These calculated values have been blurred a little, so none is exact

* CaF2 [Fm-3m], Cl migration by the interstitial mechanism, fluorite-type, charge -1: approximate r2SCAN (remark: In r2SCAN a form with the displaced host atom further from the guest, or the host further rearranged, lies up to 0.5 eV below the lowest compact form; The lowest form's or the saddle's largest moves, in the smaller cell and then in HSE06, add up to over 0.8 Å, so HSE06's value is less sure) hopping barrier for long-range diffusion (in all three dimensions) 0.32 eV
* β-Ga2O3, Ar_int in charge state 0: approximate r2SCAN activation energy for migration (along [0 1 0]) 0.31 eV